Estimated by a model fitted to DFT

compound & method & remark & result \\
\hline
Fm-3m Ca(110) on I4/mmm In(110) & surrogate r2SCAN+rVV10 & - & work of separation (WoS) 1.8 J/m^2 \\
nickel(111)/vanadium pentoxide (001) (shcherbinaite structure) interface & surrogate r2SCAN+rVV10 & this method failed a lab check: a work of adhesion's change between two substrates & interfacial cleavage energy 1.3 J/m^2 \\
film of Ta$_{2}$Ni(101) (I4/mcm) on tellurium trioxide (01$\bar{1}$2) (R$\bar{3}$c) & surrogate r2SCAN+rVV10 & this method failed a lab check: work of separation & work of separation (WoS) 8.3 J/m^2 \\
Fm-3m Cu(100) on Im-3m Li(100) & surrogate r2SCAN+rVV10 & - & work of separation (WoS) 2 J/m^2 \\
film of terbium arsenide (100) (Fm$\bar{3}$m) on indium phosphide (110) (F$\bar{4}$3m) & surrogate r2SCAN+rVV10 & this method failed a lab check: work of separation & work of separation (WoS) 0.9 J/m^2 \\
film of NbPd$_{3}$(001) (I4/mmm) on cobalt disilicide (111) (Fm$\bar{3}$m) & surrogate r2SCAN+rVV10 & - & work of separation (WoS) 3.8 J/m^2 \\
film of barium magnesium tungstate (100) (Fm$\bar{3}$m) on silicon(110) (Fd$\bar{3}$m) & surrogate r2SCAN+rVV10 & - & work of separation (WoS) 1.7 J/m^2 \\
F-43m AlP(110) on Pnma LaRhO3(100) & surrogate r2SCAN+rVV10 & - & work of separation (WoS) 2.6 J/m^2 \\